A fitted model's guesses for possibly hypothetical materials

Mn2Al2SrO7 (I4/mmm) | ML-r²SCAN+U | average volume per atom 10.7 Å3/atom
RuAg2Zn9Y10Ba4 (P63/mmc) | ML-DFT-r2SCAN | average volume per atom 26.7 Å3/atom
Sn2Al5Ti3Sc5O25 (Cc) | ML-PBE0 | average volume per atom 10.7 Å3/atom
Bi7CuSb3Te (Pm) | ML-DFT-r2SCAN | average volume per atom 32.3 Å3/atom
Sc3MnSi2Sn4Ru2 (P-4) | ML-DFT-r2SCAN | average volume per atom 19.4 Å3/atom
Tc2YGaO10 (P-4m2) | ML-DFT-r2SCAN | average volume per atom 14.9 Å3/atom
Ag3As11 (Cm) | ML-r²SCAN+rVV10 | average volume per atom 23.8 Å3/atom
TaGaCa2O6 (P4/mcc) | ML-DFT-r2SCAN | average volume per atom 11.7 Å3/atom
Ag6FeInMg6Ca7 (Cmcm) | ML-DFT-r2SCAN | average volume per atom 24.6 Å3/atom
AgAu2Ba2 (Immm) | ML-DFT-r2SCAN | average volume per atom 29.9 Å3/atom
Ga5Au3Sr2 (P1) | ML-DFT-r2SCAN | average volume per atom 21.4 Å3/atom
VZr2PuEr (Immm) | ML-DFT-r2SCAN | average volume per atom 23.5 Å3/atom
ScAlSe3 (R3m) | ML-DFT-r2SCAN | average volume per atom 24.9 Å3/atom
Ge15H11MnN12 (P-1) | ML-r²SCAN+rVV10 | average volume per atom 12.9 Å3/atom
Pd6Ag15Sr4Ba8 (Cm) | ML-DFT-r2SCAN | average volume per atom 27.8 Å3/atom
Y2Ni4Sn3Ge (P-4m2) | ML-DFT-r2SCAN | average volume per atom 18.4 Å3/atom